Machine-learning estimates, not calculations

Crystal  Method  Remark  W_sep [J/m2]
CoO(100) [Fm-3m]/AgI(110) [F-43m] interface  estimated r2SCAN+rVV10  -  0.42
Pd4S(100) [P-42_1c]/BN(110) [F-43m] interface  estimated r2SCAN+rVV10  this method failed a lab check: work of separation  1.55
Pbcn W2C(010) on P63/mmc Ta3AlC2(0001)  estimated r2SCAN+rVV10  -  5.66
I4/mcm Hf2Ge(101) on P63/mmc Tc(0001)  estimated r2SCAN+rVV10  -  3.98
Tc(0001) [P6_3/mmc]/KLaTe2(0001) [R-3m] interface  estimated r2SCAN+rVV10  this method failed a lab check: work of separation  0.37
Na(110)/ZrSiO4(101) interface  estimated r2SCAN+rVV10  this method failed a lab check: a work of adhesion's change between two substrates  1.04
P4/mmm TiAl(001) on P4/nmm LaCuOS(001)  estimated r2SCAN+rVV10  this method failed a lab check: work of separation  3.07
CdP2(100) [Pna2_1]/LaAlO3(100) [Pm-3m] interface  estimated r2SCAN+rVV10  -  0.83